Surrogate-model predictions

Formula	Symmetry	Case	Theory	Remark	Result
m-hafnium oxide	-	nitrogen-on-oxygen substitution next to a hafnium antisite on the oxygen site	ML-estimated HSE06	shallow levels aren't counted	ε(0/-) − E_v 4.27 eV
4H-silicon carbide	-	sulfur-on-carbon substitution next to a sulfur-on-carbon substitution	surrogate HSE06	shallow levels aren't counted	E_c − ε(4+/2+) 1.63 eV
diamond cubic silicon	-	interstitial vanadium next to the vacancy	estimated HSE06	-	E_bind ((V_Si-vanadium_i)[+] from V_Si[0] + vanadium_i[+], isolated defects minus complex) 2.42 eV
monoclinic gallium oxide	-	interstitial iron next to a chlorine-on-oxygen substitution	estimated HSE06	shallow levels aren't counted	E_c − ε(3+/2+) 2.47 eV
wurtzite GaN	P63mc	vacancy of N next to interstitial Li	ML-HSE06	-	E_bind ((V_N-Li_i)[+] from V_N[0] + Li_i[+], isolated defects minus complex) 0.51 eV
theta-alumina	-	interstitial lithium next to a nitrogen-on-oxygen substitution	ML-estimated HSE06	shallow levels aren't counted	ε(2+/+) − E_v 0.72 eV
2H-tungsten diselenide	-	interstitial lithium next to an oxygen-on-selenium substitution	ML-estimated HSE06	-	E_bind (neutral pair from neutral constituents, isolated defects minus complex) 0.01 eV
2H-aluminum nitride	-	yttrium-on-aluminum substitution next to a lutetium-on-aluminum substitution	ML-predicted HSE06	-	E_bind ((Lu_Al-Y_Al)[-] from Lu_Al[0] + Y_Al[0] + e⁻, isolated defects minus complex) 0.02 eV
m-zirconia	-	niobium-on-zirconium substitution next to an indium-on-zirconium substitution	estimated HSE06	-	E_bind ((In_Zr-Nb_Zr)[+] from In_Zr[0] + Nb_Zr[+], isolated defects minus complex) 0.13 eV